ML estimates for known or invented materials:

1. K4SnS4 (potassium tin sulfide) (No. 156): ML-r²SCAN+rVV10 shear modulus 9.1 GPa
2. Sr3MgIn (Cmcm): ML-r2SCAN shear modulus 13.7 GPa
3. MgAg2Sb (P4/mmm): ML-r2SCAN shear modulus 18.2 GPa
4. Zr6Sc11Ta6Ga3Pt4 (Cm): ML-r2SCAN shear modulus 50 GPa